Machine-learning estimates for real and hypothetical materials (not simulated directly):

| formula | space group | functional | C33 [GPa] |
|---|---|---|---|
| rhombohedral Mn2Pd4InCa | R-3m | ML-r2SCAN | 162 |
| monoclinic LiAl4Ag3Se4 | C2/c | ML-r2SCAN | 75 |
| Li2Ti2Ga2NiRu | P4/nmm | ML-r2SCAN | 145 |
| KVAs2O7 | P21/c | ML-r2SCAN+U | 97 |
| tetragonal V2MoIr | P4/nmm | ML-r2SCAN | 425 |
| Na2Co3V2O8(OH)2 | C2/m | ML-r2SCAN+U | 146 |
| Rh4LaPt2 | R-3m | ML-r2SCAN | 307 |
| tetragonal HfMoNi | P4/nmm | ML-r2SCAN | 319 |
| Ti3Co4Y4 | Pm | ML-r2SCAN | 122 |
| tetragonal Y3Mn2FeS8 | I-42m | ML-r2SCAN+rVV10 | 98 |
| tetragonal Y25TiAlZn6Ga3 | I4/m | ML-r2SCAN | 82 |
| monoclinic Sc4GeAlTe2 | P2/m | ML-r2SCAN+rVV10 | 105 |